Values estimated by a neural network.

Formula  Space group  Theory  Directionally averaged Drude plasma energy [eV]
Ti16AlIn4Ge3C8  P-6m2  ML-r²SCAN, from the Fermi surface  3.2